Surrogate-model predictions for real and hypothetical materials (not calculations):

crystalline Nb<sub>3</sub>Ir/a-ZrO<sub>2</sub> / ML-r²SCAN (remark: a learned potential made the glass) / unrelaxed work of separation: 3.56 J m-2
PdTe<sub>3</sub> (space group P2<sub>1</sub>/c, #14), (10-1)-oriented surface / ML-r²SCAN+rVV10 / surface energy σ: 0.35 J m-2
Sb4As2S3 (space group Cm) / ML-r²SCAN+rVV10 / E<sub>form</sub>: -0.13 eV atom⁻¹
ScLuS<sub>3</sub> (space group Pnma, #62), (100)-oriented surface / ML-r²SCAN+rVV10 / surface energy σ: 0.93 J m-2
amorphous (Ta<sub>2</sub>O<sub>5</sub>)<sub>0.527</sub>(HfO<sub>2</sub>)<sub>0.366</sub>(TiO<sub>2</sub>)<sub>0.107</sub> / ML-r²SCAN with HSE06's shift (remark: a learned potential made the glass; this method failed a lab check) / estimated E<sub>Tauc</sub>: 4.60 eV
Mg<sub>3</sub>Sn<sub>2</sub>N<sub>2</sub> (space group P2<sub>1</sub>/m, #11) / ML-r²SCAN / ρ(300 K): 20.6 uOhm cm
Mg<sub>2</sub>O<sub>3</sub> (space group R-3c, #167) / ML-r²SCAN+U and HSE06 / ε(0): 7.6
BaZnClF3 (space group Cmc21) / ML-r²SCAN / m<sub>e</sub>*: 0.50 m0
amorphous Si<sub>0.7</sub>Sc<sub>0.3</sub>O<sub>1.536</sub>N<sub>0.209</sub> / ML-r²SCAN (remark: a learned potential made the glass) / estimated band gap including tail states: 3.57 eV
Sr<sub>2</sub>AlRh<sub>3</sub> (space group Pnma, #62), (101)-oriented surface / ML-r²SCAN / surface energy σ: 0.87 J m-2
amorphous Si<sub>14</sub>As<sub>12</sub>Sb<sub>17</sub>Se<sub>5</sub>S<sub>52</sub> (at.%) / ML-HSE (remark: a learned potential made the glass) / estimated energy gap excluding band tails: 2.63 eV
amorphous (GeO<sub>2</sub>)<sub>0.76</sub>(SnO<sub>2</sub>)<sub>0.24</sub> / ML-r²SCAN+rVV10 (remark: a learned potential made the glass) / energy of formation ΔE<sub>f</sub>: -1.68 eV atom⁻¹
Ba<sub>2</sub>Pd<sub>5</sub>Sb<sub>4</sub> (space group Fmmm, #69) / ML-r²SCAN+rVV10 / estimated bandgap energy: 0.00 eV
Zn<sub>3</sub>In<sub>3</sub>Cu<sub>2</sub>Ir (space group P-3m1, #164) / ML-r²SCAN / ρ(300 K): 14.6 uOhm cm
ZnIn<sub>2</sub>TiO<sub>6</sub> (space group R3, #146) / ML-r²SCAN / hole eff. mass: 3.05 m0
CsBa<sub>4</sub>Ge<sub>3</sub> (space group I4/mcm, #140), (001)-oriented surface / ML-r²SCAN+rVV10 / work function: 2.08 eV